Estimates, from a fitted model

For each compound: ML-estimated heat conductivity [W/(cm K)]; ML-estimated Debye temperature [K]; ML-estimated mean atomic volume [Å³]; ML-estimated melting point [K]
SiGd2O5 0.0273, 410, 13.29, 2216
MgTeO3 (R-3c) 0.0246, 390, 13.36, 1247
Hf0.0896Zr1.0304Ir0.98Sb0.9 0.063, 290, 20.4, 2139
Ca3Ni3Sb4 0.187, 280, 22.3, 1329
CoCuPt 0.60, 310, 12.80, 1428
Tl0.7Ga0.8Sn0.3Se2 (I4/mcm) 0.00443, 160, 27.7, 916
Zr(SeS4)2 0.0150, 200, 24.7, 665
AsCsO3Zn 0.0115, 230, 19.27, 1023
Co0.95Mn0.05TiO3 0.0395, 560, 10.28, 1767
GdCoP2 0.124, 400, 16.66, 1796
Ti3B2 (P4/mbm) 0.372, 720, 11.91, 2308
SiK0.2Ag3.8O4 0.0106, 200, 14.50, 1012
LiAgNd 0.144, 180, 23.8, 854
Cs2TiAs2 0.0109, 150, 36.0, 1129
Tl2SeO3 (Pban) 0.0099, 150, 19.83, 734
Y3TmCu9TeS12 0.0098, 280, 19.31, 1327
LiNdS2 0.0199, 310, 21.5, 1722
Cs2KAs7 0.0068, 140, 34.7, 880
Be3Si2Te6 0.0487, 210, 26.0, 1056
Li2YYbF8 0.0294, 400, 11.90, 1292
SrNb3Al3OsO15 0.0202, 520, 11.86, 1715
Y3Cr5O12 0.062, 630, 11.22, 2541
Lu2Te2O7 0.0182, 290, 14.42, 1539
Rb3TaSe4 0.0076, 130, 35.9, 1085